Machine-learning estimates, not calculations

Within ML-estimated HSE06, a complex of Hf on the Zr sublattice and Cl at an interstitial site at nearest-neighbour separation in monoclinic ZrO2 (remark: shallow levels aren't counted) is found to have a +2/+1 charge-state transition energy above the VBM of 0.51 eV.
Within estimated HSE06, the Cl_C-F_C pair in 4H-SiC (remark: shallow levels aren't counted) is found to have a thermodynamic 0/-1 level above the valence band of 2.91 eV.
Within ML-predicted HSE06, H migration by the interstitial mechanism in LaAlO3 [R-3c] (rhombohedral, charge -1) is found to have a migration barrier of 0.92 eV.
C_N with a neighbouring V_N carrying total charge -2 in Si3N4 (β-phase) was studied in ML-HSE06, where its migration barrier equals 4.89 eV.
Within ML-predicted HSE06, a single Ti atom replacing Hf adjacent to an extra K atom between lattice sites in monoclinic HfO2 (remark: shallow levels aren't counted) is found to have a E(0/-1) − E_VBM of 4.93 eV.
A single Y atom replacing Si directly beside Nb substituting for Si in α-quartz SiO2 was studied in ML-predicted HSE06 (remark: shallow levels aren't counted), where its transition level below conduction band (+1/0) equals 6.43 eV.
Within surrogate HSE06, Ba on Ge's site next to Te on Ge's site in diamond-cubic Ge [Fd-3m] (remark: shallow levels aren't counted) is found to have a ε(+2/+1) referenced to the valence band edge of 0.2 eV.
The Fe_Zn-Na_Zn complex in wurtzite ZnO was studied in ML-estimated HSE06 (remark: shallow levels aren't counted), where its transition level above valence band (0/-1) equals 2.35 eV.
Within ML-predicted HSE06, the nearest-neighbour pair of an interstitial H atom and the Sc_Ga substitutional defect in zinc-blende GaAs [F-43m] is found to have a binding energy (positive if they attract) (Sc_Ga(0) + H_i(+1) → Sc_Ga–H_i(+1)) of 0.25 eV.
C replacing a N atom next to F on the N site in wurtzite GaN was studied in surrogate HSE06, where its binding energy in the neutral charge state equals 2.5 eV.
O replacing a Si atom paired with an extra, interstitial Cl atom in diamond cubic Si [Fd-3m] was studied in ML-estimated HSE06, where its pair binding energy (O_Si(0) + Cl_i(+1) → O_Si–Cl_i(+1)) equals 2.08 eV.
Within ML-estimated HSE06, Re on Mg's site next to Sc on Mg's site in rock-salt MgO is found to have a binding energy of the complex formed via Re_Mg(-1) + Sc_Mg(0) → Re_Mg–Sc_Mg(-1) of 0.75 eV.
Within ML-predicted HSE06, Cr interstitial in the 0 charge state in zinc-blende ZnTe is found to have a hopping barrier for long-range diffusion of 0.57 eV.
Be on Al's site next to interstitial N in wurtzite AlN was studied in ML-estimated HSE06 (remark: shallow levels aren't counted), where its position of the +1/0 level above the VBM equals 1.36 eV.
Within ML-estimated HSE06, interstitially diffusing Ge in charge state 0 in ZnSe (zinc-blende) is found to have a migration enthalpy of 0.67 eV.
The first-neighbour pair formed by one O atom in an interstitial position and the Ni interstitial in bixbyite In2O3 [Ia-3] was studied in ML-estimated HSE06 (remark: shallow levels aren't counted), where its +2/0 level, VBM-referenced equals 1.61 eV.
Within ML-predicted HSE06, the P_W-V_S complex in tungstenite (WS2) [P63/mmc] is found to have a binding energy (positive if they attract) (P_W(0) + v_S(0) → P_W–v_S(0)) of 0.39 eV.
Within surrogate HSE06, Cl on O's site next to Mg on Sn's site in rutile SnO2 [P42/mnm] is found to have a binding energy in the neutral charge state of 3.53 eV.
Within estimated HSE06, one Cu atom in an interstitial position next to Cl on the P sublattice in zinc-blende GaP [F-43m] is found to have a fixed-charge binding energy for Cl_P(+2) + Cu_i(+1) → Cl_P–Cu_i(+3) of -0.64 eV.
Within surrogate HSE06, the Sc-on-Ga substitution and a vacancy left by a missing In atom side by side in InGaZnO4 [P2/m] (an ordered alloy) (remark: shallow levels aren't counted) is found to have a (-2/-3) level measured from the valence band maximum of 1.49 eV.
Within estimated HSE06, the P-on-O substitution and Ti at a site normally held by Ga side by side in β-Ga2O3 [C2/m] is found to have a binding energy (positive if they attract) (Fermi level at mid-gap) of -0.36 eV.
Within surrogate HSE06, substitutional B on the Si site immediately neighbouring Mn at an interstitial site in zinc-blende SiGe [F-43m] (an ordered alloy) is found to have a binding energy (attraction positive) for B_Si(-1) + Mn_i(+1) → B_Si–Mn_i(0) of 0.61 eV.
Within ML-estimated HSE06, Ge on the C sublattice and a single C vacancy on neighbouring sites in C [Fd-3m] is found to have a defect-pair binding energy for Ge_C(0) + v_C(-1) → Ge_C–v_C(-1) of 6.71 eV.
Within ML-predicted HSE06, a complex of Re replacing a Be atom and a vacant Be site in wurtzite BeO (remark: shallow levels aren't counted) is found to have a ε(-3/-5) − E_V of 9.34 eV.